# A fitted model's guesses for possibly hypothetical materials (not first-principles results)

We ran ML-r2SCAN+rVV10 with HSE06 band edges on monolayer arsenene on VTe2 (remark: this method failed a lab check) and found that its ΦBn is 1.19 eV.
When Hf3Si on amorphous HfSiO4 with 4.5 O/nm² between them is calculated with ML-r2SCAN (remark: a learned potential made the glass; this method failed a lab check), the eWF is 3.94 eV.
When Cr3Al8 (space group C2/m) is calculated with ML-r2SCAN, the K0 is 100 GPa.
We ran ML-r2SCAN+rVV10 on amorphous Zr-Hf-O (cation ratio Zr:Hf = 98:2) (remark: a learned potential made the glass) and found that its mass density (ρ) is 5.61 g cm⁻³.